Estimated by a model fitted to DFT

Compound & Symmetry & Case & Theory & Remark & Result \\
\hline
zinc-blende GaAs & F-43m & Be_Ga-Ti_Ga complex & surrogate HSE06 & - & Fermi-level-dependent binding energy at mid-gap 0.28 eV \\
β-Si3N4 & - & In on Si's site next to Ti on Si's site & surrogate HSE06 & shallow levels aren't counted & E(0/-1) − E_VBM 0.52 eV \\
anatase TiO2 & - & vacancy-mediated P_O (V_O partner) with charge +1 & ML-r2SCAN & - & diffusion barrier 2.07 eV \\
wurtzite AlN & P63mc & nearest-neighbour pair of Ti occupying one Al site and one As atom in place of a host N atom & ML-predicted HSE06 & - & complex binding energy, As_N(+3) + Ti_Al(+1) → As_N–Ti_Al(+4) -0.98 eV \\
wurtzite BeO & - & B substituting for Be with Cu at an interstitial site as its nearest neighbour & ML-HSE06 & - & binding energy (positive if they attract) (B_Be(+1) + Cu_i(+1) → B_Be–Cu_i(+2)) -0.37 eV \\
silicon & - & Cr_i interstitial paired with a Cu_i interstitial & estimated HSE06 & - & binding energy (positive if they attract) (Cr_i(0) + Cu_i(0) → Cr_i–Cu_i(0)) 0.66 eV \\
rock-salt MgO & - & nearest-neighbour pair of an interstitial F atom and Y on the Mg sublattice & ML-predicted HSE06 & shallow levels aren't counted & charge transition level (+1/0) below the conduction band minimum 5.91 eV \\
quartz-type GeO2 & - & Ag on Ge's site next to La on Ge's site & ML-estimated HSE06 & - & pair binding energy for a Fermi level at mid-gap 0.67 eV \\
3C-SiC & - & nearest-neighbour configuration of the Be interstitial and an extra Li atom between lattice sites & ML-estimated HSE06 & shallow levels aren't counted & transition level above valence band (+3/+1) 1.47 eV \\
α-Al2O3 & - & 1NN complex of the Lu_Al substitutional defect with the Ta-on-Al substitution & ML-HSE06 & - & Fermi-level-dependent binding energy at the conduction band's bottom 0.88 eV \\
wurtzite GaN & - & Ag on Ga's site next to Fe on Ga's site & ML-HSE06 & shallow levels aren't counted & 0/-1 charge-state transition energy above the VBM 0.91 eV \\
α-quartz SiO2 & - & Mg on Si's site next to a vacancy of Si & ML-HSE06 & - & binding energy (positive if they attract) (Mg_Si(-1) + v_Si(0) → Mg_Si–v_Si(-1)) 2.79 eV \\
rhombohedral LaAlO3 & R-3c & nearest-neighbor pair of a N interstitial and a C interstitial & ML-estimated HSE06 & - & binding energy, neutral complex from neutral partners 2.1 eV \\
monoclinic HfO2 & P21/c & complex of Li on the Hf site and a Sr atom occupying a Hf site & surrogate HSE06 & - & energy released by the reaction Li_Hf(-3) + Sr_Hf(-2) → Li_Hf–Sr_Hf(-5) -0.89 eV \\
cassiterite (SnO2) & - & single Te atom replacing O immediately neighbouring Al on the Sn sublattice & ML-estimated HSE06 & - & binding energy at E_F = mid-gap 1.47 eV \\
Ga2O3 & C2/m & Cr_i(+2), β-phase & estimated HSE06 & - & migration barrier 0.71 eV \\